Calculated results with some random noise added

{"compound": "polar orthorhombic HfO2", "system": "diffusing Cr interstitials in the 0 charge state, unpaired electrons: 2", "method": "approximate r2SCAN", "remark": "If the spin changes on the way, to 4 unpaired electrons, the barrier in r2SCAN could be as low as 1.75 eV; If the spin changes on the way, to 4 unpaired electrons, the barrier in HSE06 could be as low as 1.60 eV", "diffusion barrier (along [0 0 1]) [eV]": 1.91}
{"compound": "Hf0.5Zr0.5O2 in hafnia's polar orthorhombic form, with Hf and Zr in alternate (001) planes", "system": "Y at a site normally held by Hf adjacent to substitutional Sc on the Hf site", "method": "approximate HSE06", "complex binding energy, Sc_Hf(-1) + Y_Hf(-1) → Sc_Hf–Y_Hf(-2) [eV]": 0.32}
{"compound": "3C-SiC", "system": "nearest-neighbor pair of interstitial H and a missing C atom", "method": "approximate HSE06", "association energy for v_C(+2) + H_i(-1) → v_C–H_i(+1) [eV]": 2.85}